Task: estimate the ML-r2SCAN result for B₀.₄₈Si₀.₄₂Mg₀.₁O₁.₆₆ glass (remark: a learned potential made the glass).
Answer: dielectric constant κ (static) 4.1

Task: estimate the ML-r2SCAN result for Al₉B₄₆H₇Ti₃₈ glass (2.928 g/cc) (remark: a learned potential made the glass).
Answer: dielectric constant κ (static) 16

Q: What does ML-r2SCAN give for glassy Sn$_{17.2}$In$_{14.7}$Si$_{3.9}$O$_{64.2}$ (remark: a learned potential made the glass)?
A: The dielectric constant κ (static) is 14.

Q: What does ML-r2SCAN give for Ge₄₆Mo₅Te₄₉ glass (remark: a learned potential made the glass)?
A: The dielectric constant κ (static) is 30.

Q: What does ML-r2SCAN give for amorphous Ta35W32Pt24Ge9 oxide (remark: a learned potential made the glass)?
A: The dielectric constant κ (static) is 13.

Task: estimate the ML-r2SCAN result for Ta₀.₉Ca₀.₁OxNy glass (N/(N+O) = 0.12) (remark: a learned potential made the glass).
Answer: dielectric constant κ (static) 20

Q: What does ML-r2SCAN give for amorphous Fe87Ti13 oxide (remark: a learned potential made the glass)?
A: The dielectric constant κ (static) is 18.

Q: What does ML-r2SCAN give for Ta₀.₉Nb₀.₁OxNy glass (N/(N+O) = 0.49) (remark: a learned potential made the glass)?
A: The dielectric constant κ (static) is 26.

Q: What does ML-r2SCAN give for amorphous S94Co6 oxynitride with 54% N (remark: a learned potential made the glass)?
A: The dielectric constant κ (static) is 7.4.

Task: estimate the ML-r2SCAN result for Ga₀.₅Hf₀.₃₈Si₀.₁₂O₁.₇₅ glass (remark: a learned potential made the glass).
Answer: dielectric constant κ (static) 13

Task: estimate the ML-r2SCAN result for Te₅₉Zr₄₁ glass (remark: a learned potential made the glass).
Answer: dielectric constant κ (static) 21

Task: estimate the ML-r2SCAN result for glassy Zn$_{35.8}$Al$_{11.3}$O$_{52.8}$ (remark: a learned potential made the glass).
Answer: dielectric constant κ (static) 11

Q: What does ML-r2SCAN give for Ge₁₅S₂₅Se₅₃Te₇ glass (remark: a learned potential made the glass)?
A: The dielectric constant κ (static) is 8.

Task: estimate the ML-r2SCAN result for glassy Ca$_{18.6}$Al$_{18.6}$Ba$_{8.2}$O$_{54.6}$ (remark: a learned potential made the glass).
Answer: dielectric constant κ (static) 12

Task: estimate the ML-r2SCAN result for Zr₀.₆₉Ga₀.₁₈P₀.₁₃O₁.₉₇₅ glass (remark: a learned potential made the glass).
Answer: dielectric constant κ (static) 18

Task: estimate the ML-r2SCAN result for amorphous Ga42Sn30As20Ca8 oxide (remark: a learned potential made the glass).
Answer: dielectric constant κ (static) 12

Q: What does ML-r2SCAN give for Sn₀.₅₆Sc₀.₂₅Al₀.₁₉O₁.₇₈ glass (remark: a learned potential made the glass)?
A: The dielectric constant κ (static) is 15.

Q: What does ML-r2SCAN give for Zn₀.₅In₀.₃₅Zr₀.₁₅O₁.₃₂₅ glass (remark: a learned potential made the glass)?
A: The dielectric constant κ (static) is 16.

Task: estimate the ML-r2SCAN result for amorphous Si91Y9 oxynitride with 66% N (remark: a learned potential made the glass).
Answer: dielectric constant κ (static) 8

Q: What does ML-r2SCAN give for amorphous Si79B13P8 oxide (remark: a learned potential made the glass)?
A: The dielectric constant κ (static) is 3.8.

Q: What does ML-r2SCAN give for amorphous Zn60Ga30In10 oxide (remark: a learned potential made the glass)?
A: The dielectric constant κ (static) is 13.

Q: What does ML-r2SCAN give for Hf₀.₆₅Zr₀.₃₅O₂ glass (remark: a learned potential made the glass)?
A: The dielectric constant κ (static) is 21.

Task: estimate the ML-r2SCAN result for Mg₀.₅₇Ta₀.₂₂Si₀.₂₁O₁.₅₄ glass (remark: a learned potential made the glass).
Answer: dielectric constant κ (static) 11

Task: estimate the ML-r2SCAN result for glassy Sn$_{22.1}$Ge$_{8.1}$In$_{3.7}$O$_{66}$ (remark: a learned potential made the glass).
Answer: dielectric constant κ (static) 14

Q: What does ML-r2SCAN give for Ta₀.₇₇Nb₀.₁₅Ti₀.₀₈O₂.₄₆ glass (remark: a learned potential made the glass)?
A: The dielectric constant κ (static) is 21.

Task: estimate the ML-r2SCAN result for amorphous Hf88Y8Si4 oxynitride with 80% N (remark: a learned potential made the glass).
Answer: dielectric constant κ (static) 25

Q: What does ML-r2SCAN give for Sn₀.₆₃Al₀.₂₉W₀.₀₈O₁.₉₃₅ glass (remark: a learned potential made the glass)?
A: The dielectric constant κ (static) is 13.

Q: What does ML-r2SCAN give for B₀.₅₅Al₀.₂₆Si₀.₁₉O₁.₅₉₅ glass (remark: a learned potential made the glass)?
A: The dielectric constant κ (static) is 4.3.

Task: estimate the ML-r2SCAN result for Hf₀.₆₁Si₀.₂₉Al₀.₁OxNy glass (N/(N+O) = 0.43) (remark: a learned potential made the glass).
Answer: dielectric constant κ (static) 17

Task: estimate the ML-r2SCAN result for amorphous Ga22Sb27S51 (remark: a learned potential made the glass).
Answer: dielectric constant κ (static) 19

Q: What does ML-r2SCAN give for Hf₀.₆₄Mg₀.₃₆OxNy glass (N/(N+O) = 0.17) (remark: a learned potential made the glass)?
A: The dielectric constant κ (static) is 18.

Task: estimate the ML-r2SCAN result for amorphous Ti56Ge38Ta6 oxide (remark: a learned potential made the glass).
Answer: dielectric constant κ (static) 16